Machine-learning estimates, not calculations

ML-predicted r2SCAN+rVV10 run on film of hexagonal ScTe(10-10) on α-MoGe2(100) finished: work of interfacial separation = 1.06 J/m^2